{"formula": "tetragonal Ti2Ni2GaSb (titanium nickel gallium antimonide)", "sg": "I-42d, tetragonal", "case": "N at the Sb position, at the defect's most favorable μ limit", "xc": "ML-r²SCAN with HSE06 band edges", "remark": "further charges may be stable", "defect formation energy at mid-gap [eV]": 6.31}
{"formula": "hexagonal ScMg2 intermetallic", "sg": "P63/mmc, hexagonal", "case": "Mg_i diffusion, path: the easiest", "xc": "ML-r²SCAN on a learned potential's paths", "diffusion energy barrier [eV]": 0.16}
{"formula": "hexagonal K2Nb6P3S6", "sg": "P-62m, hexagonal", "xc": "ML-r²SCAN+rVV10, quasi-harmonic to first order", "average linear CTE at 300 K (r2SCAN) [10⁻⁶/K]": 10.6}
{"formula": "Ca5Al12Zn24Ga8Fe16", "sg": "Pmmn", "xc": "ML-r2SCAN meta-GGA", "bulk modulus B0 [GPa]": 92}
{"formula": "Ni(001) in contact with TiSi2(111) (C54 structure)", "xc": "ML-r²SCAN+rVV10", "remark": "this method failed a lab check", "work of separation [J/m2]": 4.25}
{"formula": "trigonal Lu2WO6 (lutetium tungsten oxide)", "sg": "P321, trigonal", "xc": "ML-r2SCAN meta-GGA", "estimated energy band gap [eV]": 3.64}
{"formula": "HoHg(110) (Pm-3m) contact to BiFeO3(11-20) (R3c)", "xc": "ML-r²SCAN+rVV10 with HSE06 band edges", "remark": "this method failed a lab check; 4f levels left out", "electron Schottky barrier [eV]": 0.88}
{"formula": "Pb(001) in contact with TiO2-terminated BaTiO3(001) (cubic perovskite structure)", "xc": "ML-r²SCAN+rVV10 with HSE06 band edges", "electron Schottky barrier [eV]": 0.03}